Surrogate-model predictions

When CaSO₄(010) [Cmcm] covered by Co₂Si(100) [Pnma] is calculated with surrogate r2SCAN+rVV10 (remark: this method failed a lab check: work of separation), the work of separation is 0.73 J/m².
When Mg(101̄0) [P6₃/mmc] covered by Fe₃Si(111) [Fm3̄m] is calculated with surrogate r2SCAN+rVV10, the work of separation is 1.99 J/m².
We ran surrogate r2SCAN+rVV10 on P63/mmc NiSb(10-10) on Pnma Cr3C(011) and found that its work of separation is 3.03 J/m².
We ran surrogate r2SCAN+rVV10 on InSb(110) [F4̄3m] covered by DyH₂(110) [Fm3̄m] (remark: this method failed a lab check: work of separation) and found that its work of separation is 1.1 J/m².
We ran surrogate r2SCAN+rVV10 on HoAuSn(110) [F4̄3m] covered by BAs(110) [F4̄3m] and found that its work of separation is 1.78 J/m².
When LaSeF(0001) [P6₃/mmc] covered by PtCoO₂(0001) [R3̄m] is calculated with surrogate r2SCAN+rVV10 (remark: this method failed a lab check: work of separation), the work of separation is 1.55 J/m².
When Fm-3m SrTe(100) on Fm-3m PbS(100) is calculated with surrogate r2SCAN+rVV10, the work of separation is 0.42 J/m².
When Rb₂HgO₂(001) [I4/mmm] covered by KF(100) [Fm3̄m] is calculated with surrogate r2SCAN+rVV10, the work of separation is 0.18 J/m².